Estimated by a model fitted to DFT

With ML-predicted r2SCAN+rVV10, we obtain for hafnium carbide (100)/potassium tetrafluoroaluminate (001) (remark: this method failed a lab check: work of separation) a work of separation (WoS) of 0.22 J/m^2.
Calculations on Cmcm HfSi2(010) on I4/mmm WSi2(001) with ML-predicted r2SCAN+rVV10 yield a work of separation (WoS) of 3.58 J/m^2.